Machine-learning estimates, not calculations

[ML-r²SCAN+rVV10] P21/c NdS2(010) on P4/nmm BiOF(001): work of separation W_sep = 0.66 J/m²
[ML-r²SCAN+rVV10] Fm-3m Ac(111) on Fm-3m NaBr(110) (remark: this method failed a lab check: work of separation): work of separation W_sep = 0.49 J/m²
[ML-r²SCAN+rVV10] Pm-3n V3Ge(110) on Im-3 IrAs3(110) (remark: this method failed a lab check: work of separation): work of separation W_sep = 4.4 J/m²
[ML-r²SCAN+rVV10] As(0001) on a GaAsO4(0001) substrate (remark: this method failed a lab check: work of separation): work of separation W_sep = 0.54 J/m²
[ML-r²SCAN+rVV10] Nb2B3(010) on a MnO(100) substrate (remark: this method failed a lab check: work of separation): work of separation W_sep = 2.83 J/m²
[ML-r²SCAN+rVV10] TaSe3(10-2) on a Bi2Ru2O7(110) substrate: work of separation W_sep = 0.8 J/m²
[ML-r²SCAN+rVV10] Pt2Ge3(100) on a β-W(111) substrate: work of separation W_sep = 4.95 J/m²
[ML-r²SCAN+rVV10] I4/mmm MoSi2(110) on R-3m B6O(0001) (remark: this method failed a lab check: work of separation): work of separation W_sep = 3.32 J/m²
[ML-r²SCAN+rVV10] Cu(001)–C49-type TiSi2(111) interface (remark: this method has passed no lab check, and failed one on pairs that react): work of separation W_sep = 2.88 J/m²
[ML-r²SCAN+rVV10] NiSb(10-11) on a ThSe(100) substrate: work of separation W_sep = 2.04 J/m²
[ML-r²SCAN+rVV10] P6422 TaSi2(0001) on P6/mmm TiB2(0001): work of separation W_sep = 5.48 J/m²
[ML-r²SCAN+rVV10] RhTe(10-11) on a BaZnOS(001) substrate (remark: this method failed a lab check: work of separation): work of separation W_sep = 0.91 J/m²
[ML-r²SCAN+rVV10] Pd3Te2(021) on an AuSn(10-10) substrate: work of separation W_sep = 1.66 J/m²
[ML-r²SCAN+rVV10] Ibam V6Si5(010) on P63mc Ru7B3(10-10): work of separation W_sep = 5.53 J/m²
[ML-r²SCAN+rVV10] Fe2B(001) on a Pb(100) substrate: work of separation W_sep = 2.25 J/m²
[ML-r²SCAN+rVV10] Mo2N(001) on an AuZn(100) substrate: work of separation W_sep = 2.64 J/m²